{"formula": "Cl8 N1 W2", "sg": "P-1, No. 2", "xc": "ML-r2SCAN+U+rVV10 and HSE06", "static dielectric constant κ": 6.50}